Predictions of a model fitted to DFT for possibly hypothetical materials

CrO$_2$F$_2$ in bilayer form; ML-r2SCAN+rVV10 (remark: this method failed a lab check); interfacial work of separation: 0.248 J/m²
AuTeBr in bilayer form; ML-r2SCAN+rVV10 (remark: this method failed a lab check); interfacial work of separation: 0.265 J/m²
bilayer RuAg2Cl6; ML-r2SCAN+rVV10 (remark: this method failed a lab check); interfacial work of separation: 0.247 J/m²
bilayer Nb4Cu2PdAs12; ML-r2SCAN+rVV10 (remark: this method failed a lab check); interfacial work of separation: 0.418 J/m²
Cu$_3$Te$_2$O$_6$Br$_2$ in bilayer form; ML-r2SCAN+rVV10 (remark: this method failed a lab check); interfacial work of separation: 0.272 J/m²
bilayer Sn2FeCl10; ML-r2SCAN+rVV10 (remark: this method failed a lab check); interfacial work of separation: 0.200 J/m²
bilayer GeBr2; ML-r2SCAN+rVV10 (remark: this method failed a lab check); interfacial work of separation: 0.206 J/m²
bilayer GaGeTe3; ML-r2SCAN+rVV10 (remark: this method failed a lab check); interfacial work of separation: 0.274 J/m²
Zn$_2$In$_2$S$_5$ in bilayer form; ML-r2SCAN+rVV10 (remark: this method failed a lab check); interfacial work of separation: 0.521 J/m²
AlTiS$_3$ in bilayer form; ML-r2SCAN+rVV10 (remark: this method failed a lab check); interfacial work of separation: 0.289 J/m²
HfSe$_3$ in bilayer form; ML-r2SCAN+rVV10 (remark: this method failed a lab check); interfacial work of separation: 0.339 J/m²
LaI$_2$ in bilayer form; ML-r2SCAN+rVV10 (remark: this method failed a lab check); interfacial work of separation: 0.211 J/m²
GaAs in bilayer form; ML-r2SCAN+rVV10 (remark: this method failed a lab check); interfacial work of separation: 0.336 J/m²
Nb$_2$AgTe$_4$ in bilayer form; ML-r2SCAN+rVV10 (remark: this method failed a lab check); interfacial work of separation: 0.449 J/m²
FePS$_3$ in bilayer form; ML-r2SCAN+rVV10 (remark: this method failed a lab check); interfacial work of separation: 0.269 J/m²
bilayer NbUS4; ML-r2SCAN+rVV10 (remark: this method failed a lab check); interfacial work of separation: 0.321 J/m²
two-layer VSe$_2$Br$_2$ (bulk space group 12); ML-r2SCAN+rVV10 (remark: this method failed a lab check); interfacial work of separation: 0.229 J/m²
Bi$_2$TeSe$_2$ in bilayer form; ML-r2SCAN+rVV10 (remark: this method failed a lab check); interfacial work of separation: 0.291 J/m²
ZrTiTe$_4$ in bilayer form; ML-r2SCAN+rVV10 (remark: this method failed a lab check); interfacial work of separation: 0.343 J/m²
bilayer NbS3; ML-r2SCAN+rVV10 (remark: this method failed a lab check); interfacial work of separation: 0.337 J/m²
bilayer YOBr; ML-r2SCAN+rVV10 (remark: this method failed a lab check); interfacial work of separation: 0.242 J/m²
bilayer NbTe2Se2; ML-r2SCAN+rVV10 (remark: this method failed a lab check); interfacial work of separation: 0.315 J/m²
Ta$_3$Cl$_8$ in bilayer form; ML-r2SCAN+rVV10 (remark: this method failed a lab check); interfacial work of separation: 0.234 J/m²
ScAsS$_4$ in bilayer form; ML-r2SCAN+rVV10 (remark: this method failed a lab check); interfacial work of separation: 0.239 J/m²